formula	symmetry	case	theory	result
Pd5Se4	P21/c, No. 14	(0 0 1) face	ML-r²SCAN	OH adsorption energy (r2SCAN) 0.89 eV
Ni7CrN8	Fm-3m, No. 225	(2 1 1) face	ML-RPBE	RPBE-calculated hydrogen adsorption energy ΔE_H* -0.67 eV
Sc3HfC2	P-3m1, No. 164	(0001) face	an ML model of the study of adsorption in HSE06 (starting from r2SCAN's structures)	HSE06 ΔE_ads(O) -3.55 eV
Cs2NaVF6	C2/m	(20-1) surface	an ML model of the study of adsorption in HSE06+D4 (starting from r2SCAN's structures)	E_ads(C) from HSE06+D4 4.78 eV
FeCo4Al5	P4/mmm, No. 123	(1 1 0) face	ML-r²SCAN	r²SCAN ΔE_ads(O) -1.13 eV
Ba3Ni4In4	I-43m, No. 217	(2 1 1) face	an ML model of the study of adsorption in HSE06 (starting from r2SCAN+rVV10's structures)	ΔE_ads(CO) at the HSE06 level -2.34 eV
HfPt12Pb3	P4/mmm, No. 123	(0 0 1) face	ML-RPBE	RPBE-calculated hydrogen adsorption energy ΔE_H* -0.50 eV
InO2	P42/mnm, No. 136	(2 1 1) face	an ML model of the study of adsorption in HSE06 (starting from r2SCAN's structures)	ΔE_ads(CO) at the HSE06 level -1.08 eV
Ti3PtAl4	P4/mmm, No. 123	(1 0 4) face	ML-r²SCAN	r²SCAN ΔE_ads(O) -2.87 eV
Ni6Sn3Bi	Amm2	(111) surface	ML-RPBE	RPBE-calculated sulfur adsorption energy ΔE_S* -1.28 eV
CrIr3	I4/mmm	(001) surface	ML-RPBE	RPBE-calculated hydrogen adsorption energy ΔE_H* -0.44 eV
BiTi3N2	P63/mmc, No. 194	(10-11) face	ML-r²SCAN	r²SCAN ΔE_ads(F) -2.35 eV
TiCo6Zn	Fm-3m, No. 225	(1 1 1) face	ML-RPBE	RPBE-calculated hydrogen adsorption energy ΔE_H* -0.59 eV
Mg3Pt2Ga	Fd-3m, No. 227	(1 1 0) face	ML-r²SCAN	NH2 adsorption energy (r2SCAN) -0.88 eV
Mn6ZnCuPt8	I-4, No. 82	(1 0 0) face	ML-r²SCAN	r²SCAN ΔE_ads(F) -1.11 eV
Ta2Nb3V8Mo7	Im-3m, No. 229	(3 1 0) face	ML-RPBE	RPBE-calculated hydrogen adsorption energy ΔE_H* -0.80 eV